- Th$_2$SiC in P6$_3$/mmc: ML-DFT-r2SCAN reflectivity at the dip 41.3 %
- LuRh$_4$Au$_8$ in I4/mmm: ML-DFT-r2SCAN reflectivity at the dip 50.9 %
- SrCaRhCu in Amm2: ML-DFT-r2SCAN reflectivity at the dip 45.4 %
- Ta$_3$Te$_4$Se$_2$ in P3m1: ML-r²SCAN+rVV10 reflectivity at the dip 30.3 %